Machine-learning estimates, not calculations

m-HfO2, Lu dopant on a Hf site paired with a Mg dopant on a Hf site (Lu_Hf–Mg_Hf) / ML-HSE06 hybrid DFT (remark: shallow levels aren't counted) / (0/−1) defect level above the top of the valence band: 0.94 eV
wurtzite GaN (space group P63mc), As on Ga's site next to interstitial Co / surrogate HSE06 hybrid DFT (remark: shallow levels aren't counted) / (+1/0) defect level above the top of the valence band: 3.08 eV
Si, interstitial Co paired with interstitial vanadium / surrogate HSE06 hybrid DFT (remark: shallow levels aren't counted) / (+1/0) defect level below the bottom of the conduction band: 0.39 eV
alpha-quartz SiO2 (space group P3221), Hf on Si's site next to Re on Si's site / ML-HSE06 hybrid DFT (remark: shallow levels aren't counted) / (+3/+2) defect level below the bottom of the conduction band: 6.95 eV
4H-SiC (space group P63mc), vacancy-mediated Zr diffusion on the C sublattice, q = +4 / ML-predicted r2SCAN meta-GGA / migration barrier: 4.8 eV
monoclinic ZrO2 (space group P21/c), Ga on O's site next to interstitial C / ML-HSE06 hybrid DFT (remark: shallow levels aren't counted) / (+5/+3) defect level above the top of the valence band: 1.97 eV
zinc-blende AlAs (space group F-43m), C on As's site next to Nb on Al's site / ML-predicted HSE06 hybrid DFT / E_b (positive = bound) for Fermi energy at the valence band edge: 0.86 eV
bixbyite In2O3 (space group Ia-3), In-on-O antisite defect paired with interstitial F (In_O–F_i) / ML-estimated HSE06 hybrid DFT / E_b (positive = bound) for Fermi energy at the conduction band edge: 0.49 eV
ZnO, Ga dopant on an O site paired with a Si dopant on a Zn site (Ga_O–Si_Zn) / ML-HSE06 hybrid DFT (remark: shallow levels aren't counted) / (+5/+3) defect level above the top of the valence band: 0.26 eV
β-Ga2O3, S dopant on an O site paired with interstitial N (S_O–N_i) / ML-estimated HSE06 hybrid DFT (remark: shallow levels aren't counted) / (+5/+3) defect level above the top of the valence band: 0.87 eV
rutile GeO2, C dopant on an O site paired with interstitial H (C_O–H_i) / ML-HSE06 hybrid DFT / E_b (positive = bound) for Fermi energy at the conduction band edge: 2.57 eV
theta-Al2O3 (space group C2/m), Be dopant on an Al site paired with interstitial Ni (Be_Al–Ni_i) / ML-estimated HSE06 hybrid DFT / E_b (positive = bound) for Be_Al^{-1} + Ni_i^{0} ⇌ (Be_Al-Ni_i)^{-1}: 0.5 eV
zinc-blende GaAs (space group F-43m), Al on Ga's site next to interstitial Be / surrogate HSE06 hybrid DFT (remark: shallow levels aren't counted) / (+2/0) defect level above the top of the valence band: 0.98 eV
Ge, vacancy-mediated Fe diffusion on the Ge sublattice, q = +2 / estimated r2SCAN meta-GGA / migration barrier: 1.11 eV
cubic Y2O3 (space group Ia-3), B on Y's site next to Sc on Y's site / ML-estimated HSE06 hybrid DFT (remark: shallow levels aren't counted) / (+2/+1) defect level above the top of the valence band: 0.67 eV
HfZrO4 (space group Pc), Mg dopant on a Hf site paired with a W dopant on a Zr site (Mg_Hf–W_Zr), ordered alloy phase / ML-HSE06 hybrid DFT (remark: shallow levels aren't counted) / (0/−1) defect level below the bottom of the conduction band: 2.07 eV
2H-WS2 (space group P63/mmc), vacancy of W next to interstitial Be / estimated HSE06 hybrid DFT (remark: shallow levels aren't counted) / (0/−1) defect level above the top of the valence band: 0.52 eV
fluorite CeO2, Sb dopant on a Ce site paired with interstitial Mn (Sb_Ce–Mn_i) / ML-HSE06 hybrid DFT (remark: shallow levels aren't counted) / (+5/+4) defect level above the top of the valence band: 1.23 eV
ZnTe, Nb dopant on a Zn site paired with interstitial C (Nb_Zn–C_i) / ML-predicted HSE06 hybrid DFT / E_b (positive = bound) for neutral pair from neutral constituents: 0.93 eV
AlN, Mn dopant on an Al site paired with a N vacancy (Mn_Al–V_N) / ML-predicted HSE06 hybrid DFT / E_b (positive = bound) for neutral pair from neutral constituents: 3.46 eV
GaP, O dopant on a P site paired with a Sc dopant on a Ga site (O_P–Sc_Ga) / estimated HSE06 hybrid DFT / E_b (positive = bound) for neutral pair from neutral constituents: 0.8 eV
InGaZnO4 (space group P2/m), Al dopant on a Ga site paired with a Se dopant on an O site (Al_Ga–Se_O), ordered alloy phase / ML-HSE06 hybrid DFT / E_b (positive = bound) for Al_Ga^{0} + Se_O^{+2} ⇌ (Al_Ga-Se_O)^{+2}: 0.08 eV
beta-Si3N4 (space group P63/m), C dopant on a N site paired with an In dopant on a Si site (C_N–In_Si) / ML-HSE06 hybrid DFT (remark: shallow levels aren't counted) / (−1/−2) defect level above the top of the valence band: 3.11 eV
Cu2O (space group Pn-3m), W migration by the interstitial mechanism, cuprite, charge +2 / ML-r2SCAN meta-GGA / migration barrier: 0.92 eV
wurtzite BeO (space group P63mc), Mg on Be's site next to P on O's site / estimated HSE06 hybrid DFT (remark: shallow levels aren't counted) / (+3/+2) defect level above the top of the valence band: 1.39 eV
anatase TiO2, Li dopant on a Ti site paired with a P dopant on an O site (Li_Ti–P_O) / ML-estimated HSE06 hybrid DFT (remark: shallow levels aren't counted) / (+4/+2) defect level above the top of the valence band: 2.19 eV
SnO2 (space group P42/mnm), Bi migration by the interstitial mechanism, rutile, charge +1 / ML-predicted HSE06 hybrid DFT / migration barrier: 0.91 eV
zinc-blende SiGe (space group F-43m), B on Si's site next to interstitial Cr, an ordered alloy / surrogate HSE06 hybrid DFT / E_b (positive = bound) for B_Si^{-1} + Cr_i^{+1} ⇌ (B_Si-Cr_i)^{0}: 0.56 eV
MgO (space group Fm-3m), B on Mg's site next to Te on O's site / ML-estimated HSE06 hybrid DFT (remark: shallow levels aren't counted) / (+5/+3) defect level above the top of the valence band: 0.39 eV
zircon-type HfSiO4, Sc dopant on a Si site paired with a Zr dopant on a Hf site (Sc_Si–Zr_Hf) / ML-HSE06 hybrid DFT (remark: shallow levels aren't counted) / (+2/+1) defect level above the top of the valence band: 0 eV